Learned estimates of DFT results for real and hypothetical materials (not simulated directly).

Calculations on the Ga0.875In0.125As/GaSb0.5625As0.4375 interface on GaAs(001) with ML-HSE06 + SOC yield a predicted second layer's gap of 0.78 eV.
With ML-r²SCAN+rVV10 shifted to the HSE06 gap, we obtain for SrAl4S7 (Pmmn) a refractive index at long wavelengths of 2.14.
Calculations on Sr2ScCo3Pb4 (P-4m2) with ML-r²SCAN yield a states at the Fermi level of 0.509 per eV per atom.
With ML-r²SCAN+rVV10, we obtain for Pm-3m RuAl(110) on Pm-3m NbRh3(100) a shortest distance across of 2.50 Å.